amorphous Si0.58Al0.34Hf0.08O1.83 / ML-r2SCAN meta-GGA (remark: a learned potential made the glass) / static relative permittivity 5.64
amorphous Nb0.24Al0.22As0.54 / ML-r2SCAN meta-GGA (remark: a learned potential made the glass) / static relative permittivity 16.6